Approximate values from a learned model for possibly hypothetical materials (not calculations).

ML-r2SCAN run on PtAl4Pd [P4/mmm] finished: ε2^inter(0.5 eV) = 53
ML-r2SCAN run on Sr2SnBi2 [Immm] finished: ε2^inter(0.5 eV) = 18.4
ML-r2SCAN run on rhombohedral Pr₂Rh₃Ge [R3̄m, no. 166] finished: ε2^inter(0.5 eV) = 45.4
ML-r2SCAN run on La5Ag5Ni2 [C2/m] finished: ε2^inter(0.5 eV) = 86